## monoclinic Ce2Ti4Sb2O11 (10-2) surface (space group P2_1/m, monoclinic)
ML-r²SCAN results
surface energy γ: 0.62 J m-2